Estimated by a model fitted to DFT

Within surrogate r²SCAN+rVV10, hexagonal V2AlC (10-10)/orthorhombic ZrGe (010) is found to have a W_sep of 2.26 J/m².
Within surrogate r²SCAN+rVV10, tetragonal Zr9S2 (001)/cubic Pd (100) is found to have a W_sep of 5.08 J/m².
Within surrogate r²SCAN+rVV10, tetragonal Ta2Ni (110)/tetragonal Ba2SnO4 (001) (remark: this method failed a lab check: work of separation) is found to have a W_sep of 2.04 J/m².
Within surrogate r²SCAN+rVV10, hexagonal YCu5 (11-21)/hexagonal NbB2 (10-11) is found to have a W_sep of 3.2 J/m².